Formula; Method; Remark; Young's modulus [GPa]
non-crystalline Sn₀.₅₁Zn₀.₃₃Ge₀.₁₆O₁.₆₇; ML-r2SCAN+rVV10; a learned potential made the glass; 110
non-crystalline C₀.₆₅Ta₀.₃₅; ML-r²SCAN; "a learned potential made the glass; the modulus is about 15% above a fully relaxed glass's"; 200